crystal, symmetry, theory, predicted electronic band gap [eV]
MnAsO3, R3c, ML-r²SCAN+U, 2.8